ML estimates for materials that may not exist:

Compound & Space group & Method & Estimated Eg (direct) [eV] \\
\hline
CsInVBr6 & P312, #149 & ML-r²SCAN+U+rVV10 & 1.83 \\